Neural-network predictions (not calculations).

Q: What does an ML model of the study of a defect (r²SCAN, against HSE06's band edges, with one trapped carrier's self-interaction removed) give for Al substituting for Ga in orthorhombic Ga2TiO5 (Pnma, No. 62) (remark: further charges may be stable)?
A: The E_form (mid-gap Fermi level, growth conditions favoring the defect) is 0.09 eV.

Task: estimate the ML model of the study of a defect (r²SCAN+rVV10, against HSE06's band edges, with one trapped carrier's self-interaction removed) result for O substituting for Cl in triclinic K2PbSnBr2Cl4 (P1, No. 1) (remark: further charges may be stable).
Answer: E_form (mid-gap Fermi level, growth conditions favoring the defect) 0.71 eV

Task: estimate the ML-r²SCAN with HSE06 band edges result for a H interstitial in monoclinic dysprosium(III) oxide (Dy2O3) (C2/m, No. 12) (at the defect's most favorable μ limit) (remark: further charges may be stable).
Answer: formation energy (E_F = E_g/2) 1.14 eV

Q: What does ML-r²SCAN+rVV10 with HSE06 band edges give for Ba substituting for Rb in monoclinic Rb2SnS3 (C2/m, No. 12) (at the defect's most favorable μ limit) (remark: further charges may be stable)?
A: The formation energy (E_F = E_g/2) is 0.13 eV.

Q: What does an ML model of the study of a defect (r²SCAN, against HSE06's band edges) give for a H interstitial in rhombohedral La3YO6 (R-3, No. 148) (remark: further charges may be stable)?
A: The E_form (mid-gap Fermi level, growth conditions favoring the defect) is 0.80 eV.

Task: estimate the ML model of the study of a defect (r²SCAN, against HSE06's band edges) result for interstitial Cu in CaF2 (Pnma) (remark: further charges may be stable).
Answer: E_form (mid-gap Fermi level, growth conditions favoring the defect) 4.15 eV

Q: What does ML-r²SCAN+rVV10 with HSE06 band edges give for Bi vacancy in Ba9Bi2Te6 (P21/c) (in the growth that favours it most) (remark: further charges may be stable)?
A: The formation energy (E_F = E_g/2) is 0.45 eV.

Q: What does ML-r²SCAN with HSE06 band edges give for Cu vacancy in Cu2MgSnS4 (I-42m) (in the growth that favours it most) (remark: further charges may be stable)?
A: The formation energy (E_F = E_g/2) is 0.53 eV.

Q: What does an ML model of the study of a defect (r²SCAN, against HSE06's band edges) give for F on Te's site in Si4Te5Se3 (I-4) (remark: further charges may be stable)?
A: The E_form (mid-gap Fermi level, growth conditions favoring the defect) is 1.68 eV.

Q: What does an ML model of the study of a defect (r²SCAN, against HSE06's band edges, with one trapped carrier's self-interaction removed) give for Zn substituting for Sc in monoclinic YSc3O6 (P2_1/m, No. 11) (remark: further charges may be stable)?
A: The E_form (mid-gap Fermi level, growth conditions favoring the defect) is 0.25 eV.

Task: estimate the ML model of the study of a defect (r²SCAN+rVV10, against HSE06's band edges) result for Mg substituting for Er in monoclinic Rb3LaEr3Cd4PSe10 (C2, No. 5) (remark: further charges may be stable).
Answer: E_form (mid-gap Fermi level, growth conditions favoring the defect) 0.33 eV

Q: What does an ML model of the study of a defect (r²SCAN+rVV10, against HSE06's band edges) give for an Ag interstitial in cubic ordered In0.75Al0.25As (P-43m, No. 215) (remark: further charges may be stable)?
A: The E_form (mid-gap Fermi level, growth conditions favoring the defect) is 1.20 eV.

Q: What does ML-r²SCAN+rVV10 with HSE06 band edges give for Mg substituting for N in tetragonal CNI (P4/nmm, No. 129) (at the defect's most favorable μ limit) (remark: further charges may be stable)?
A: The formation energy (E_F = E_g/2) is 3.95 eV.

Q: What does an ML model of the study of a defect (r²SCAN+rVV10, against HSE06's band edges) give for Ti substituting for Te in tetragonal In2TeSe4 (I4/m, No. 87) (remark: further charges may be stable)?
A: The E_form (mid-gap Fermi level, growth conditions favoring the defect) is 2.73 eV.

Q: What does ML-r²SCAN+rVV10 with HSE06 band edges give for Cd vacancy in MgCdTe2 (Cm) (in the growth that favours it most) (remark: further charges may be stable)?
A: The formation energy (E_F = E_g/2) is 1.32 eV.

Q: What does ML-r²SCAN+rVV10 with HSE06 band edges give for Ho substituting for Te in orthorhombic ZnMoTeO6 (P2_12_12, No. 18) (at the defect's most favorable μ limit) (remark: further charges may be stable)?
A: The formation energy (E_F = E_g/2) is 1.92 eV.

Task: estimate the ML-r²SCAN with HSE06 band edges result for Al substituting for Zn in orthorhombic Sr2ZnO3 (Pnma, No. 62) (at the defect's most favorable μ limit) (remark: further charges may be stable).
Answer: formation energy (E_F = E_g/2) -0.26 eV

Task: estimate the ML model of the study of a defect (r²SCAN+rVV10, against HSE06's band edges) result for the As self-interstitial in cubic P8SbAs7 (F-43m, No. 216) (remark: further charges may be stable).
Answer: E_form (mid-gap Fermi level, growth conditions favoring the defect) 1.72 eV

Q: What does ML-r²SCAN+rVV10 with HSE06 band edges give for Ni substituting for Mg in cubic ordered Mg0.75Cd0.25Te (P-43m, No. 215) (at the defect's most favorable μ limit) (remark: further charges may be stable)?
A: The formation energy (E_F = E_g/2) is 0.94 eV.

Task: estimate the ML-r²SCAN with HSE06 band edges result for Co substituting for Ac in monoclinic Ac3Ga5S12 (C2/m, No. 12) (at the defect's most favorable μ limit) (remark: further charges may be stable).
Answer: formation energy (E_F = E_g/2) 1.62 eV

Q: What does an ML model of the study of a defect (r²SCAN, against HSE06's band edges, with one trapped carrier's self-interaction removed) give for a Sb interstitial in monoclinic Mg3Al2N4 (C2/c, No. 15) (remark: further charges may be stable)?
A: The E_form (mid-gap Fermi level, growth conditions favoring the defect) is 6.84 eV.

Q: What does ML-r²SCAN+rVV10 with HSE06 band edges give for a H interstitial in hexagonal tungsten disulphide (WS2) (P6_3/mmc, No. 194) (at the defect's most favorable μ limit) (remark: further charges may be stable)?
A: The formation energy (E_F = E_g/2) is 2.25 eV.

Q: What does an ML model of the study of a defect (r²SCAN, against HSE06's band edges) give for Cl substituting for O in monoclinic Sr7Ca2O9 (P2/m, No. 10) (remark: further charges may be stable)?
A: The E_form (mid-gap Fermi level, growth conditions favoring the defect) is -0.08 eV.

Task: estimate the ML-r²SCAN with HSE06 band edges result for Li substituting for Be in tetragonal Ag2BeSiS4 (I-4, No. 82) (at the defect's most favorable μ limit) (remark: further charges may be stable).
Answer: formation energy (E_F = E_g/2) -0.34 eV